Within ML-r²SCAN, Fe₂NOSc₆ [Fm3̄m] is found to have a root-mean-square Fermi velocity of 2.3 ×10⁵ m/s.